Estimates, from a fitted model

Each compound, then its ML-estimated band gap [eV]
LiBr$_{0.16}$Cl$_{0.84}$ is 8.36
B$_2$O$_{10}$SSr$_4$ is 5.35
CoSbS2Br is 1.45
Ga1.83Cu0.17S2.8 is 2.56
TmCr$_{0.8}$S$_{0.2}$O$_3$ is 2.84
RbHgSbS3 is 2.20
Lu2Ti2S2O5 is 1.82
GaRbTe$_2$ is 1.70
BrC$_2$Se$_3$ is 2.21
H$_9$Na$_2$Re is 5.43
Co$_{0.8}$Mn$_{0.2}$Ta$_2$O$_{5.85}$N$_{0.1}$ is 2.87
RbEuGeS4 is 1.74
Ba0.96Ni0.04O is 3.52
Gd3V9O19 is 0.63
Lu3Te2Li3O12 is 4.31
BiCu$_2$RbS$_3$ is 1.25
Bi$_2$GeSe$_8$Sr$_3$ is 0.93
Rb3Se (Fm-3m) is 1.95
Dy$_3$GaSe$_6$ is 2.01
FeIO$_2$Sb is 2.13
LiGe2P3 is 1.76
Al$_{0.328}$In$_{0.082}$La$_{0.05}$Ga$_{0.54}$N is 3.56
Al$_2$La$_2$LiO$_9$Ta is 4.84
CeErSe$_3$ is 1.11